Estimates, from a fitted model

# ML-estimated Debye temperature [K]; ML-estimated volume per atom [Å³ per atom]; ML-estimated formation enthalpy [eV/atom]
SrPtP, 260 22 -1.17
Fmmm Cs1.92Na0.08P3, 170 35 -0.57
Cr0.6W0.4, 470 13.4 0.05
F-43m Hg0.02SZn0.98, 330 19.8 -1.03
P6_3/mmc C2Si3, 910 11.8 -0.13
CSb3, 210 24 0.31
InRhS, 290 17.9 -0.60
CrSi2AgO6, 540 11.0 -2.49
ScMn2Si2, 550 14.4 -0.59
Fd-3m Si0.96Ge0.04, 600 20 -0.06
P4/nmm CsNiAs, 160 29 -0.44
Rh1.026Ni0.054Ge, 340 14.7 -0.56
P4/nmm SmBi2I, 140 32 -0.91
C2/c Ag2Te4MoS12, 190 25 -0.14
BaVCrO4, 420 13.2 -2.74
YFe4CoPd4, 310 14.9 -0.30